All values below are estimates from a machine-learned model of what the named method would give, not calculations or measurements. Some random noise has been added.

Entry for the vacancy-sodium pair (v_{S}–Naᵢ) in 2H-S₂W (P6₃/mmc): ML-HSE06 hybrid DFT pair binding energy (positive if bound) for neutral pair from neutral constituents = 1.7 eV.
Method: ML-r2SCAN meta-GGA; property: minimum segregation energy (interface minus semiconductor interior, at the most favourable site); structure: one Li atom in an interstitial position where Ni3Ge meets Ge(110) (remark: an idealized interface); value: about -0.79 eV.
In the case of the Ru_i-Ni_Si complex in 3C-carborundum, the pair binding energy for neutral pair from neutral constituents (energy released on pairing) from ML-HSE06 hybrid DFT is 3.48 eV.
Here the relaxed separation work (lower of the values for leaving the impurity on the film or on the substrate) for Rh(111) in contact with baddeleyite-type ZrO2(-111) across an interface containing a sheet density of 1.4e15 Ti atoms per cm² (remark: this method failed a lab check: a work of adhesion's change between two substrates) is given by ML-r²SCAN+rVV10 as about 2.9 J/m^2.
Note on the Pt(001)/rutile-type TiO2(100) stack with O at a dose of 7.4e14 cm^-2 between the layers (remark: not checked against measurements): relaxed work of adhesion with ML-r2SCAN meta-GGA is 0.2 J/m^2.
For Ta-terminated Ta2N(0001) covered first with 6.2 atoms of Mn per square nanometre and then with Sb(0001) (remark: not checked against measurements), we find the ML-r2SCAN meta-GGA work of separation after relaxation to be 2.9 J/m^2.
ML-r2SCAN meta-GGA puts the relaxed work of separation for the interface between RuAl(110) and CaF2(110) containing B at 6.0 atoms per nm² (remark: not checked against measurements) at 0.9 J/m^2.
The relaxed work of separation (impurity left on the energetically preferred surface) obtained with ML-r2SCAN meta-GGA for K(110) on LaAlO3(11-20) with F impurities at 9.9e14 cm⁻² between them (remark: not checked against measurements) is about 0.8 J/m^2.
Density functional theory with ML-HSE06 hybrid DFT puts the E_bind for neutral pair from neutral constituents (> 0 is attractive) for Cu incorporated on the Ge sublattice adjacent to the Cu interstitial in zinc-blende Si0.5Ge0.5 (F-43m, ordered alloy phase) at about 1.9 eV.
Here the segregation energy (best interface site versus semiconductor bulk, negative values favour pile-up) for one Ru atom in an interstitial position at the interface of TiSe on Si(001) (remark: an idealized interface) is given by ML-r2SCAN meta-GGA as about -1.32 eV.
Q: What is the ML-HSE06 hybrid DFT E_b for neutral defects (> 0 is attractive) for a pair made of a Sr dopant on an Al site and a Co dopant on a La site in rhombohedral lanthanum aluminum oxide (R-3c)? A: 0.5 eV.
With exchange and correlation described by ML-HSE06 hybrid DFT, the E_bind for neutral defects (energy cost of separating the pair) for substitutional yttrium on the tungsten site adjacent to interstitial niobium in 2H-WS2 is 1.8 eV.
